A fitted model's guesses for real and hypothetical materials (not calculations):

ML-r²SCAN+rVV10 run on Mo2C(101) [Pbcn]/AgIn5Se8(001) [P-42m] interface (remark: this method failed a lab check) finished: work of interfacial separation = 2.31 J m-2